Learned estimates of DFT results for materials that may not exist:

With ML-r²SCAN+rVV10, we obtain for the antifluorite-type Na2O (110)/W (110) interface (remark: this method failed a lab check) a work of separation of 1.71 J/m².